Surrogate-model predictions

Compound & Functional & Remark & Work of separation [J/m²] \\
\hline
Ti$_{3}$Ge(101)/Ta$_{3}$N$_{5}$(001) stack & surrogate r2SCAN+rVV10 & this method failed a lab check: work of separation & 3.4 \\
Ti$_{9}$Se$_{2}$(010)/NaErS$_{2}$(10-11) stack & surrogate r2SCAN+rVV10 & this method failed a lab check: work of separation & 1.49 \\
V$_{3}$Sb(100)/NaRhO$_{2}$(10-14) stack & surrogate r2SCAN+rVV10 & this method failed a lab check: work of separation & 2.77 \\
P-6m2 MoP(0001) on P-6m2 WC(10-10) & surrogate r2SCAN+rVV10 & - & 5.91 \\
TaC(100)/Bi$_{4}$Te$_{3}$(01-15) stack & surrogate r2SCAN+rVV10 & this method failed a lab check: work of separation & 1 \\
Mo(110)/Ti$_{6}$Ge$_{5}$(110) stack & surrogate r2SCAN+rVV10 & - & 4.31 \\
hexagonal YSi$_{2}$(10-10)/Ba$_{2}$ZnO$_{3}$(001) stack & surrogate r2SCAN+rVV10 & this method failed a lab check: work of separation & 1.29 \\
Bi(0001)/Nd$_{2}$O$_{2}$Se(0001) stack & surrogate r2SCAN+rVV10 & this method failed a lab check: work of separation & 0.4 \\